Neither calculated nor measured, every value below is a machine-learned model's estimate of what the named method would find. Some random noise has been added.

Surrogate HSE06 | the cobalt-strontium pair (Co_Si–Sr_Ge) in zinc-blende SiGe (ordered alloy structure) | complex binding energy for neutral defects (> 0 is attractive) | 1.6 eV
At the surrogate HSE06 level, the binding energy (positive if they attract) (between neutral defects) for a vacancy of Si next to interstitial Mn in diamond cubic Si (Fd-3m) is 3.03 eV.
The surrogate HSE06 functional places the binding energy (positive if they attract) (between neutral defects) for the (Sb_Si + Cd_Si) complex in diamond cubic silicon at 1.62 eV.
[surrogate HSE06] The binding energy E_b (neutral defects, > 0 is attractive) for Li on Ge's site next to Y on Ge's site in diamond-cubic Ge (Fd-3m) is 2.7 eV.
